Rough figures, taken from calculations and perturbed at random

Compound	Space group	System	Theory	Remark	Result
diamond-cubic C	-	interstitial argon diffusion, charge state 0	approximate r2SCAN	At the highest saddle the closed shell isn't the lowest electronic state	migration barrier in all three dimensions 3.21 eV
hexagonal La2O3	-	diffusion of the Sc_{La}-V_{La} complex, charge state -3	approximate HSE06	-	Em in the (0 0 1) plane 1.7 eV
zinc-blende SiGe	F-43m	complex of a phosphorus atom occupying a silicon lattice site and fluorine at an interstitial site, ordered alloy	approximate HSE06	P_Si(+1) can rearrange into a lower defect; F_i can rearrange into a lower defect	binding energy of the complex for neutral pair from neutral constituents (positive if bound) 1.08 eV
polar orthorhombic HfO2	Pca21	complex of an aluminum atom occupying a hafnium lattice site and a tantalum atom occupying a hafnium lattice site	approximate HSE06	-	(-1/-2) level relative to the valence band maximum 5.5 eV
diamond cubic Si	-	complex of a substitutional boron impurity and a substitutional indium impurity	approximate HSE06	-	binding energy of the complex for (B_{Si}–In_{Si})⁻¹ from B_{Si}⁻¹ + In_{Si}⁰ (positive if bound) 0.53 eV
β-Ga2O3	C2/m	complex of hydrogen at an interstitial site and interstitial oxygen	approximate HSE06	-	binding energy of the complex for (H_{i}–O_{i})⁺¹ from H_{i}⁺¹ + O_{i}⁰ (positive if bound) 0.14 eV
corundum (Al2O3)	-	complex of a hafnium atom occupying an aluminum lattice site and a lanthanum atom occupying an aluminum lattice site	approximate HSE06	some electrons of Hf_Al–La_Al(-2) may be the host's own; the host may rearrange around Hf_Al–La_Al(-2)	(-1/-2) level relative to the valence band maximum 8.14 eV
zinc-blende ZnS	-	vacancy on the zinc sublattice	approximate HSE06	-	(0/-2) level relative to the valence band maximum 1.74 eV
alpha-GaN	-	complex of an iron atom occupying a gallium lattice site and a germanium atom occupying a gallium lattice site	approximate HSE06	-	binding energy of the complex for (Fe_{Ga}–Ge_{Ga})⁺¹ from Fe_{Ga}⁰ + Ge_{Ga}⁺¹ (positive if bound) -0.3 eV
HfSiO4	I41/amd	complex of a fluorine atom occupying an oxygen lattice site and an yttrium atom occupying a hafnium lattice site	approximate HSE06	-	binding energy of the complex for (F_{O}–Y_{Hf})⁰ from F_{O}⁺¹ + Y_{Hf}⁻¹ (positive if bound) 0.27 eV
wurtzite BeO	-	interstitial gold diffusion, charge state +1	approximate r2SCAN	-	Em in the (0 0 1) plane 0.86 eV
HfZrO4	Pc	complex of a gallium atom occupying a hafnium lattice site and a strontium atom occupying a hafnium lattice site, ordered alloy	approximate HSE06	the host may rearrange around Ga_Hf–Sr_Hf(0); the host may rearrange around Ga_Hf–Sr_Hf(-1)	(0/-1) level relative to the valence band maximum 0.73 eV
argutite (GeO2)	-	complex of an arsenic atom occupying a germanium lattice site and an arsenic atom occupying a germanium lattice site	approximate HSE06	-	binding energy of the complex for (As_{Ge}–As_{Ge})⁺² from As_{Ge}⁺¹ + As_{Ge}⁺¹ (positive if bound) -0.36 eV
c-BAs	-	complex of a vacancy on the arsenic sublattice and hydrogen at an interstitial site	approximate HSE06	v_As–H_i(0) can rearrange into a lower defect; v_As–H_i can rearrange into a lower defect; v_As(0) can rearrange into a lower defect	binding energy of the complex for (V_{As}–H_{i})⁰ from V_{As}⁰ + H_{i}⁰ (positive if bound) 4.25 eV
2H-WS2	P63/mmc	complex of a nitrogen atom occupying a sulfur lattice site and a vacancy on the tungsten sublattice	approximate HSE06	-	binding energy of the complex for (N_{S}–V_{W})⁻¹ from N_{S}⁻¹ + V_{W}⁰ (positive if bound) 0.33 eV
4H-SiC	-	complex of a gallium atom occupying a silicon lattice site and fluorine at an interstitial site	approximate HSE06	-	(0/-2) level's depth below the conduction band minimum 1.44 eV